{"compound": "rhombohedral CdAsP", "space_group": "R3m", "method": "ML-hybrid DFT (HSE06)", "predicted min. direct gap (incl. SOC) [eV]": 1.7}